Estimated by a model fitted to DFT

According to estimated r²SCAN+rVV10, the Sr3V2O8(0001)/ScPO4(110) interface has a W_sep of 1.13 J m-2.

At the estimated r²SCAN+rVV10 level, P6/mmm LaGa2(10-11) on Im-3m Fe(110) shows a W_sep of 2.81 J m-2.